# Surrogate-model predictions

Calculations on monoclinic W₂YTlO₈ (#15) with ML-GW (G₀W₀@r²SCAN) yield an estimated lowest direct bandgap of 5.0 eV.